Estimated by a model fitted to DFT

ML-estimated HSE06 hybrid DFT predicts that the nitrogen interstitial adjacent to an oxygen monovacancy in monoclinic HfO2 (space group P21/c) (remark: shallow levels aren't counted) has a transition level above valence band (-1/-3) of 5.23 eV.